Estimated by a model fitted to DFT

formula & method & remark & result \\
\hline
Pm-3m SrTiO3(110) on Amm2 BaTiO3(100) & ML-estimated r2SCAN+rVV10 & - & work of separation (WoS) 1.35 J m-2 \\
P63/mmc Ti(0001) on Fd-3m Ti2C(100) & ML-estimated r2SCAN+rVV10 & - & work of separation (WoS) 3.73 J m-2 \\
Pnma Ir₂Si(001)/I4/mmm In(001) interface & ML-estimated r2SCAN+rVV10 & - & work of separation (WoS) 2.58 J m-2 \\
P2₁3 RhSi(110)/P2₁2₁2₁ GeF₂(011) interface & ML-estimated r2SCAN+rVV10 & this method failed a lab check: work of separation & work of separation (WoS) 0.53 J m-2 \\
Cmcm CaAg(010) on P63/mcm Sc5Ge3(0001) & ML-estimated r2SCAN+rVV10 & - & work of separation (WoS) 1.47 J m-2 \\
I4₁/amd Sn(101)/I4̄2d CuGaSe₂(103) interface & ML-estimated r2SCAN+rVV10 & this method failed a lab check: work of separation & work of separation (WoS) 0.95 J m-2 \\
Pnnm CuSe₂(001)/Pm3̄m ZrIr₃(100) interface & ML-estimated r2SCAN+rVV10 & - & work of separation (WoS) 3.59 J m-2 \\
I-43d Cu15Si4(100) on F-43m BAs(100) & ML-estimated r2SCAN+rVV10 & this method failed a lab check: work of separation & work of separation (WoS) 2.1 J m-2 \\
P6/mmm LaCu₂(0001)/Pnma InSbS₃(001) interface & ML-estimated r2SCAN+rVV10 & this method failed a lab check: work of separation & work of separation (WoS) 2.26 J m-2 \\
P213 OsSi(100) on Fd-3m Si(111) & ML-estimated r2SCAN+rVV10 & - & work of separation (WoS) 3.68 J m-2 \\
Fm3̄m Pd(111)/P4/mbm Mo₃B₂(110) interface & ML-estimated r2SCAN+rVV10 & - & work of separation (WoS) 5.12 J m-2 \\
NiAl(110) on B₂O₃(011̄1) & ML-estimated r2SCAN+rVV10 & this method failed a lab check: a work of adhesion's change between two substrates & interfacial cleavage energy 0.54 J m-2 \\